Predictions of a model fitted to DFT for possibly hypothetical materials

rhombohedral Ta2V4O9 [R-3], evaluated at temperature T = 300 K | ML-r²SCAN+U | isotopically pure lattice thermal conductivity: 10.8 W/m-K
Ba3ZnTiWO9 [P3m1], at 300 K | ML-r2SCAN | isotopically pure lattice thermal conductivity: 3.24 W/m-K
Cs2LuAl5Sn2O12 [P-1] | ML-r2SCAN | isotope-pure κph at T = 300 K, averaged over directions (BTE, r2SCAN): 2.41 W/m-K
tetragonal MgCdCu2F8 [I4/mcm], evaluated at temperature T = 300 K | ML-r²SCAN+U | isotopically pure lattice thermal conductivity: 3.4 W/m-K
MgSc8Zn3O16 [Fd-3m] | ML-r2SCAN | isotope-pure κph at T = 300 K, averaged over directions (BTE, r2SCAN): 13.3 W/m-K
Ga4TeSeO12 [P2/c], at 300 K | ML-r2SCAN | isotopically pure lattice thermal conductivity: 10.6 W/m-K
monoclinic PbC(VO4)2 [C2/c], evaluated at temperature T = 300 K | ML-r2SCAN | isotopically pure lattice thermal conductivity: 1.07 W/m-K
Na2Zn3Ge3P4Te4 [P-4], temperature: 300 | ML-r2SCAN | isotope-pure κph at T = 300 K, averaged over directions (BTE, r2SCAN): 1.32 W/m-K
trigonal Co2CdO3 [P-3m1] | ML-r2SCAN | isotope-pure κph at T = 300 K, averaged over directions (BTE, r2SCAN): 8.2 W/m-K
trigonal NaLi5Zn3S6 [P31m] | ML-r²SCAN+rVV10 | isotope-pure κph at T = 300 K, averaged over directions (BTE, r2SCAN): 3.9 W/m-K
Sr6CaHf(BO3)6 [R-3], at 300 K | ML-r2SCAN | isotopically pure lattice thermal conductivity: 1.37 W/m-K
monoclinic BaNbF7 [P21/m], evaluated at temperature T = 300 K | ML-r2SCAN | isotopically pure lattice thermal conductivity: 0.84 W/m-K
monoclinic PdTeO3 [P21/m], evaluated at temperature T = 300 K | ML-r2SCAN | isotopically pure lattice thermal conductivity: 7.9 W/m-K
rhombohedral ZrTiS6 [R3m], evaluated at temperature T = 300 K | ML-r²SCAN+rVV10 | isotopically pure lattice thermal conductivity: 7.2 W/m-K
monoclinic silver(I) permanganate (AgMnO4) [P21/c] | ML-r2SCAN | isotope-pure κph at T = 300 K, averaged over directions (BTE, r2SCAN): 1.16 W/m-K
monoclinic Rb4IrO4 [C2/m], evaluated at temperature T = 300 K | ML-r2SCAN | isotopically pure lattice thermal conductivity: 1.27 W/m-K